ML-r²SCAN+rVV10 predicts that the (110) surface of TmS2 (P4/nmm) has a work function φ of 4.15 eV.
ML-r²SCAN+rVV10 predicts that C2H6Br3InSe (Pnma) has a formation enthalpy of -0.41 eV/atom.
ML-r²SCAN+rVV10 predicts that Fe(110)/Al-terminated 312 MAX-structured Ti3AlC2(0001) (remark: this method failed a lab check) has a work of separation of 3.89 J/m^2.
ML-hybrid DFT (HSE06) predicts that HgSnS2 (R3m) has a predicted energy gap of 0.76 eV.
ML-DFT (r2SCAN) gives Ti in Ir at 500 K a ΔG_seg at grain boundaries of -0.22 eV.
ML-hybrid DFT (HSE06) predicts that O(i) in Si2B2O7 (P21/c) (remark: further charges may be stable) has a charge-state transition level (0/-1) referenced to the VBM of 3.49 eV.
an ML model of a learned potential predicts that a-Ge–As–Te–Se (22 at.% Ge, 15 at.% As, 24 at.% Te and 39 at.% Se) has a specific mass of 4.56 g/cm³.
ML-DFT (PBEsol) gives Eu2Os3B5 (C2) an electrical resistivity at 300 K of 118 μΩ·cm.
ML-DFT (r2SCAN) predicts that amorphous S44Ge37Zn19 oxide (remark: a learned potential made the glass) has a static k value of 6.60.
ML-DFT (r2SCAN) predicts that the interface between Mo3W and a-Al2O3, with 4.5 interfacial O atoms per nm² (remark: a learned potential made the glass; this method failed a lab check) has a gate electrode EWF of 4.44 eV.
ML-RPBE gives the (041) surface of Y2FeB6 (Pbam) a H adsorption energy (RPBE) of -1.05 eV.
ML-r²SCAN+rVV10 gives the (10-10) surface of Y2MgSi2S4O4 (P63/mmc) (from the bulk band edges) an E_vac − E_VBM of 6.35 eV.
ML-r²SCAN+rVV10 gives Cd(0001) on NbB(010) (CrB structure) (remark: this method failed a lab check) a work of separation of 2.73 J/m^2.
ML-DFT (r2SCAN) gives neutral V(Ni) in ThNiAg (Pmma) (Ni-rich) a formation energy of 1.10 eV.
ML-DFT (r2SCAN) predicts that Ni3Si (F-43m) has a predicted energy gap of 0.00 eV.
ML-DFT (r2SCAN) gives a neutral Mn vacancy in LaMnNi2 (Cmcm) (Mn-rich) a formation energy of 1.25 eV.
ML-r²SCAN+rVV10 with HSE06 band edges predicts that R-3c Al2O3(01-12) covered by P-3m1 Er2O2Se(0001) (remark: 4f levels left out) has a VBM of Er2O2Se relative to Al2O3 of 2.61 eV.
ML-DFT (r2SCAN) predicts that neutral V(Ce) in SrCe5N6 (C2/m) (Ce-rich) has a formation energy of 4.48 eV.
ML-HSE06 on a learned potential's paths predicts that Cs vacancy (V(Cs)) diffusion in Cs2Ba2O3 (R-3m) (ion charge: 1, path: the easiest) has a diffusion barrier of 0.42 eV.
ML-r²SCAN+rVV10 gives PtS2 monolayer/As(0001) an unrelaxed interfacial cleavage energy of 0.28 J/m^2.
ML-r²SCAN+U gives LiFeP2O7 (C2) a high-frequency dielectric constant of 3.28.
an ML model of a calculation of effective masses (r²SCAN on HSE06's structure, without spin-orbit coupling) predicts that Zn5BaSe4Cl4 (Cmm2) has an average effective mass of holes of 1.01 mₑ.
ML-DFT (PBEsol) gives the (21-30) surface of Hf2MnAu3 (P63/mmc) a work function φ of 4.35 eV.
ML-DFT (r2SCAN) gives the (010) surface of MoCoAl (Cmcm) a γ_surf of 2.46 J/m^2.